Learned estimates of DFT results for possibly hypothetical materials (not first-principles results).

## CdP$_2$(100)/BaSnO$_3$(100)
ML-r2SCAN+rVV10 with HSE06 band edges results
valence offset (film less substrate): 1.99 eV

## SrSn0.25Ti0.75O3/PbSnO3 on BaSnO3(001)
an ML model of a dielectric-dependent hybrid + SOC results
remark: this method failed a lab check
electron barrier from the first layer into the second: -0.06 eV